# Learned estimates of DFT results (not simulated directly)

Formula  Space group  Case  Theory  Result
orthorhombic CaZr$_3$Co$_2$Si$_4$  #65  -  ML-r²SCAN  bulk modulus B 123 GPa
cubic BaSe(100)/TiO$_2$(100) [P4$_2$/mnm] interface  -  -  ML-r2SCAN+rVV10 with HSE06 band edges  ΔE$_c$ (BaSe relative to TiO$_2$) 1.78 eV
CaMg2Ag2Pd2Pt  C2  -  ML-r²SCAN  bulk modulus B 88 GPa
Nb4Co4Si7  I4/mmm  -  ML-r²SCAN  relative change in magnetic moment per unit volumetric strain, (dM/M)/(dV/V) 7.60
triclinic C$_{12}$H$_{19}$NOZn  #2  T = 300 K  ML-r²SCAN  phonon thermal diffusivity 0.91 mm²/s
NpCo2S2  I4/mmm  -  ML-r²SCAN  maximum sphere-projected spin moment 3.52 Bohr magnetons
monoclinic ScCoRu$_6$Pt$_2$  #7  -  ML-r²SCAN  density of states at the Fermi level 0.80 per eV per atom
orthorhombic YCTe  #59  -  ML-r2SCAN+rVV10  C$_{66}$ 47.6 GPa